Surrogate-model predictions

[surrogate r2SCAN+rVV10] cubic TbAs(100)/hexagonal NbAu2(10-10) interface: work of interfacial separation = 2.61 J/m^2
[surrogate r2SCAN+rVV10] monoclinic Ni3Sn4(100)/cubic YRh2(100) interface: work of interfacial separation = 3.51 J/m^2
[surrogate r2SCAN+rVV10] cubic TiC(100)/trigonal Te(10-10) interface (remark: this method failed a lab check: work of separation): work of interfacial separation = 0.55 J/m^2
[surrogate r2SCAN+rVV10] tetragonal PdHg(111)/tetragonal TiAl(101) interface: work of interfacial separation = 3.04 J/m^2